Neural-network predictions for real and hypothetical materials.

compound  space group  method  bare plasma frequency ω$_{pl}$ [eV]
Zr2Sn2AsC3  P63/mmc  ML-r²SCAN+rVV10  4.28
BaFe$_{2}$Mg  Pmmn, orthorhombic  ML-r²SCAN+rVV10  2.57
Fe$_{6}$InTi$_{3}$Zn$_{2}$  Fm$\bar{3}$m, cubic  ML-DFT-r2SCAN  3.33
Mg$_{2}$PdZn$_{2}$  C2/c, monoclinic  ML-DFT-r2SCAN  5.79
CrMnRuV  F$\bar{4}$3m, cubic  ML-DFT-r2SCAN  2.63
HfRh$_{14}$Ti  Amm2, orthorhombic  ML-DFT-r2SCAN  4.25
Ga$_{2}$Hf$_{5}$Sb  I4/mcm, tetragonal  ML-DFT-r2SCAN  2.66
Li2MgFe9Cu8Ag4  Pbcm  ML-DFT-r2SCAN  4.51